Sm₂Zn₆Ge₃ (space group P6̄2m, #189)
functional: ML-GGA-PBEsol
resistivity ρ at 300 K: 50 μΩ-cm

Zn(HSeO₃)₂·4H₂O (space group C2/c, #15)
functional: ML-HSE06
high-frequency dielectric constant: 2.54

Ta₃₆Nb₁₂In₃SnGe₁₂ (space group C2/m, #12)
functional: ML-r²SCAN
unscreened plasma frequency: 2.20 eV

AgFePO₄ (space group Cmcm, #63)
functional: ML-r2SCAN+U
hole effective mass: 6.4 m₀

Sc₂SnTe (space group P4/mmm, #123)
functional: ML-r²SCAN
ΔE_f: -0.97 eV/atom

HfGa₃ contact to Si(111)
functional: ML-r²SCAN
interface energy: 1.02 J/m2

Pbam Ti9Se2(010) on Cmc21 Si2N2O(010)
functional: ML-r2SCAN+rVV10 with HSE06 band edges
remark: this method failed a lab check
Φ_Bn: 3.56 eV

double-layer NaOH
functional: ML-r2SCAN+rVV10
remark: this method failed a lab check
energy per unit area required to separate the layers: 0.379 J/m2

Y₅PdAu₄(110) surface (space group P4/mmm, #123)
functional: ML-r²SCAN
ΔE_ads(CO) at the r²SCAN level: -1.45 eV

Na₅Tb₄C₄O₁₆F (space group I4̄, #82)
functional: ML-r2SCAN, quasi-harmonic to first order
mean linear thermal expansion coefficient at 300 K from r2SCAN: 15.3 ppm/K

In0.3125Al0.6875Sb/GaSb on AlP0.0625Sb0.9375(001)
functional: ML-HSE06 + SOC
remark: this method failed a lab check
band offset CBM(GaSb) − CBM(In₀.₃₁₂₅Al₀.₆₈₇₅Sb): -0.47 eV

Os(0001)–BaWO₄(001) interface
functional: ML-r2SCAN+rVV10 with HSE06 band edges
Φ_Bn: 2.21 eV

Sr₂ZnO₃ (space group Pnma, #62), substitutional lithium impurity at the zinc site
functional: ML-DD-RSH-CAM
remark: further charges may be stable
(-/0) charge transition level above the VBM: 1.84 eV

CdB₂GeN₄ (space group I4̄2m, #121)
functional: ML-r²SCAN
ε_elec from r2SCAN: 5.72

BaSnS₂(100) surface (space group P4̄, #81), from the bulk band edges
functional: ML-HSE06
ionisation energy: 5.19 eV

AuGaS₂ (space group Fdd2, #43)
functional: ML-HSE06
total (electronic + ionic) dielectric constant: 8.5

Co2ZnIn5 (space group Pnnm), (111) surface
functional: ML-RPBE
RPBE ΔE_ads(*S): -1.14 eV

K₈SeS₄O₃(112̄1) surface (space group P3m1, #156)
functional: ML-r2SCAN+rVV10
ionisation energy: 2.80 eV

C₇H₈KNO₃ (space group P2₁/c, #14)
functional: ML-r2SCAN+rVV10
hole effective mass: 12.5 m₀

Na₆FeF₈ (space group Immm, #71)
functional: ML-r2SCAN+U, with HSE06's ε∞
total (electronic + ionic) dielectric constant: 5.73

Ru(0001)–Ta₂Si(112) interface
functional: ML-r2SCAN+rVV10
remark: this method failed a lab check
reversible work per unit area to separate the interface into two free surfaces: 5.06 J/m2

YRh₅As₂ (space group Immm, #71)
functional: ML-r²SCAN
shear modulus: 68 GPa

BaSrBiSbO₆ (space group P1̄, #2)
functional: ML-r²SCAN
ΔE_f: -2.22 eV/atom

gold in nickel at 550 K
functional: ML-r²SCAN
grain boundary segregation free energy: -0.61 eV

Li₅AsTe(103) surface (space group P4/mmm, #123)
functional: ML-r²SCAN
ionisation energy: 3.56 eV

Ba5Zn9RhAu (space group P4/nmm), (102) surface
functional: ML-r²SCAN
WF: 2.63 eV

Ti₂SbN₂ (space group P6₃/mmc, #194)
functional: ML-r²SCAN
ΔE_f: -1.31 eV/atom

BaSnO3/SrHf0.5Ti0.5O3 on LaScO3(001)
functional: an ML model of a dielectric-dependent hybrid + SOC
remark: this method failed a lab check
band offset VBM(BaSnO₃) − VBM(SrHf₀.₅Ti₀.₅O₃): -0.43 eV

Sr₂CuBr₆ (space group C2/m, #12)
functional: ML-r²SCAN
hole effective mass: 2.93 m₀

Mn₂Ti₃O₈ (space group P4₂/nmc, #137)
functional: ML-HSE06
remark: without LO-TO splitting
ω_max(Γ): 771 cm-1

amorphous Se₅₀Sb₃₈Ag₇In₅
functional: ML-r²SCAN
remark: a learned potential made the glass
static dielectric constant: 29.2

ordered NaTa₀.₅Nb₀.₅S₂(101̄0) surface (space group P6̄m2, #187)
functional: ML-r2SCAN+rVV10
ionisation energy: 3.56 eV